| Formula | Symmetry | System | Functional | Remark | Result |
|---|---|---|---|---|---|
| Ti3SnO8 | Immm | molybdenum atom occupying a tin lattice site | an ML model of the study of a defect (r2SCAN, against HSE06's band edges) | further charges may be stable | E_f(defect) at EF = (EV + EC)/2 for the most favorable chemical potentials -1.23 eV |
| MgNiH4 | I4/mcm | (101) surface | ML-r²SCAN | - | WF 4.14 eV |